Estimates, from a fitted model

Columns: ML-estimated elastic constant C11 [gigapascals]; ML-estimated polycrystalline Young's modulus [GPa]
Co$_{2}$Mg$_{3}$O$_{12}$Si$_{3}$ = 292 233
AgCl$_{0.05}$I$_{0.95}$ = 31.1 15.5
S$_{4}$VYb = 100 57
Nb$_{3.6}$Ta$_{0.4}$BNi = 351 291
Si$_{0.83}$Sn$_{0.17}$S$_{2}$ = 34.9 30.3
Al$_{2}$CuS$_{4}$ = 120 86
ordered Na$_{0.5}$Cs$_{0.5}$Cl = 38.3 24.7
W$_{0.85}$Mo$_{0.15}$O$_{3}$ = 257 170
Rh2CoGe = 272 185
BaNa$_{2}$Pt = 38.3 21.3
ordered Cs$_{0.5}$Rb$_{0.5}$Cl = 36.9 21.6
EuO$_{3}$Y = 241 178
B$_{2}$HoMn$_{2}$N = 338 274
Al$_{4}$Er$_{2}$Ge$_{2}$Mn = 157 123
La5Al9 = 127 100
Bi$_{9}$Br$_{4}$HO$_{11}$ = 80 53
Fd-3m Mo$_{2}$O$_{7}$Tm$_{2}$ = 305 208
Ce$_{0.9}$Nd$_{0.1}$ = 30.1 35.0
Ge$_{0.81}$CSi$_{0.19}$ = 405 358
Hf0.95Mn0.05C0.82 = 450 379
GdO$_{10}$PTb$_{4}$ = 232 159
I4/mmm LaOs2Zr2 = 173 114
CNi$_{2}$Se$_{2}$Y = 181 113
DyMnNbO$_{7}$Si = 216 166